Estimated by a model fitted to DFT

Formula	Space group	Case	Theory	Remark	Result
In2O3	Ia-3	Ni migration by the interstitial mechanism, bixbyite, charge +4	ML-predicted DFT-r2SCAN	-	migration barrier 1.82 eV
HfZrO4	#7	O_Zr–Fe_Hf pair, an ordered alloy	surrogate DFT-HSE06	shallow levels aren't counted	transition level above valence band (0/-1) 1.64 eV